Crystal, Space group, Method, Remark, Result
"In0.125Al0.4375Ga0.4375N/GaN heterojunction, strained to AlN (10−10)", -, ML-HSE06+SOC, this method failed a lab check, conduction-band edge of GaN above that of In0.125Al0.4375Ga0.4375N -0.04 eV
"In0.1875Al0.75Ga0.0625N/InxGa1−xN (x = 0.1875) heterojunction, strained to In0.0625Al0.9375N (0001)", -, ML-HSE06+SOC, this method failed a lab check, valence-band edge of In0.1875Al0.75Ga0.0625N above that of In0.1875Ga0.8125N -0.56 eV
B2Ca7, Fmm2, ML-r²SCAN, -, shear modulus 11.4 GPa
CaTa2V3As2O14, P-1, ML-r²SCAN+U, -, formation energy -2.54 eV/atom